Values estimated by a neural network for known or invented materials (not calculations):

ML-DFT-r2SCAN predicts that Rh alloyed with F (T = 800 K) has a free energy of grain boundary segregation of -1.35 eV.
ML-r2SCAN+rVV10 predicts that MgSe2 (C2/m) has a bulk elastic modulus of 47.2 GPa.
an ML model of the study of adsorption in HSE06+D4 (starting from r2SCAN+rVV10's structures) gives the (10-14) surface plane of rhombohedral YHfN2 (R-3m) a ΔE_ads of S (HSE06-D4) of -1.61 eV.
ML-DFT-HSE06 gives monoclinic Zr2V2O7 (C2/m) an electronic dielectric constant of 4.15.
ML-r2SCAN+rVV10 gives a Pd(111) contact to monolayer MoS2 an energy per unit area to separate the interface into unrelaxed slabs of 1.46 J m-2.
ML-r2SCAN+rVV10 with HSE06 band edges gives Cmcm TiSi2(021) on R-3m Sb2Te2Se(0001) (remark: this method failed a lab check) an electron Schottky barrier of -0.12 eV.
ML-r2SCAN+rVV10 with HSE06 band edges predicts that Fd-3m YRh2(111) on P-3m1 SnS2(0001) (remark: this method failed a lab check) has an electron Schottky barrier of 0.48 eV.
ML-r2SCAN+rVV10 predicts that amorphous Ge21P48Ag24Te7 (remark: a learned potential made the glass) has an elastic modulus of 56 GPa.
ML-DFT-r2SCAN predicts that LaSnCu2 (P4/mmm) has a ħω_p of 5.04 eV.
an ML model of the study of a defect (r2SCAN+rVV10, against HSE06's band edges) predicts that a Si substitutional on Ga (Si_Ga) in orthorhombic CuGaTeSe (I212121) (remark: further charges may be stable) has a defect formation energy E_f (EF at midgap, most favorable chemical potentials) of 0.74 eV.
ML-DFT-r2SCAN gives Sr9Sc3Bi2B9Se28O7 (Pca21) an isotopically pure average lattice thermal conductivity at 300 K (r2SCAN, BTE) of 0.56 W/(m·K).
ML-r2SCAN+rVV10 gives orthorhombic ScAlN2(010) [wurtzite (10-10)] with an α-GaF3(01-12) overlayer (remark: this method failed a lab check) a work of separation W_sep of 1.71 J m-2.
ML-r2SCAN+rVV10 with HSE06 band edges gives the bct In(101)/rhombohedral YOF(0001) interface, coincidence cell 2 (remark: this method failed a lab check) an electron Schottky barrier of 2.72 eV.
ML-DFT-r2SCAN gives tetragonal Ta30B4W6C27 (P4/mmm) a resistivity ρ at 300 K of 30.6 μΩ cm.
ML-r2SCAN and HSE06 gives monoclinic BeCrP2O7 (P21) a static dielectric constant of 5.58.
ML-r2SCAN+rVV10 with HSE06 band edges gives the tetragonal Mo5Ge3(100)/monoclinic Lu2WO6(100) interface, coincidence cell 2 (remark: this method failed a lab check) an electron Schottky barrier of 0.61 eV.